O7Ru2Tm2 (Fd-3m, #227) | ML-r2SCAN | v_l 6.47 km/s
BaZnV2O7 (barium zinc pyrovanadate) (P2_1/c, #14) | ML-r2SCAN | v_l 4.50 km/s
BaLa2Zn9 (R-3m) | ML-r2SCAN | v_l 3.47 km/s
Ag2InScZn (I-4m2, #119) | ML-r2SCAN | v_l 3.99 km/s
Ga6Mo6PtY4 (P-31m, #162) | ML-r2SCAN | v_l 5.17 km/s
Al8LuMn4 (I4/mmm, #139) | ML-r2SCAN | v_l 6.42 km/s
LuYAg2Au4 (P4mm) | ML-r2SCAN+rVV10 | v_l 3.34 km/s
Al4BC7Se2Ti11 (Cmmm, #65) | ML-r2SCAN | v_l 8.43 km/s
Mg2Rh3Ti (Cmmm, #65) | ML-r2SCAN | v_l 5.79 km/s
BaLu2O4 (Fd-3m, #227) | ML-r2SCAN | v_l 4.63 km/s
ν-samarium borate | ML-r2SCAN | v_l 5.61 km/s
Ba2MgV4Zn3 (P-4m2, #115) | ML-r2SCAN | v_l 3.95 km/s
InH3 (P63/mmc) | ML-r2SCAN | v_l 3.66 km/s
GaIn8Mo2 (P4/mmm, #123) | ML-r2SCAN | v_l 3.83 km/s
Al3Ni2Sn2 (R-3m) | ML-r2SCAN | v_l 4.81 km/s
Ca2Co2NbO9Sr (P2_1/m, #11) | ML-r2SCAN+U | v_l 7.38 km/s
Pt2Ti3 (P-1, #2) | ML-r2SCAN | v_l 4.80 km/s
MnNbCl6 (P21) | ML-r2SCAN+U | v_l 3.11 km/s
Mo3Sc2Sn4 (Pnma, #62) | ML-r2SCAN | v_l 5.09 km/s
La2Pd5Si (I4mm, #107) | ML-r2SCAN | v_l 3.84 km/s
Ni2SiTa (P6_3mc, #186) | ML-r2SCAN | v_l 5.92 km/s
CoMn3O5 (Pbam, #55) | ML-r2SCAN+U | v_l 6.83 km/s
KZn4As3 (R-3m) | ML-r2SCAN | v_l 4.11 km/s
N3Ti5V (C2/m, #12) | ML-r2SCAN | v_l 8.66 km/s